Estimates, from a fitted model

Near room temperature, the ML-estimated total thermal conductivity of Ni2Ga3Na15Ge7 is 1.91 W/(m K).